Predictions of a model fitted to DFT (not simulated directly):

Crystal & Symmetry & Method & Average phonon frequency [1/cm] \\
\hline
Hf$_4$Nb$_5$GeC$_6$ & P$\bar{6}$m2 & ML-DFT-r2SCAN & 323 \\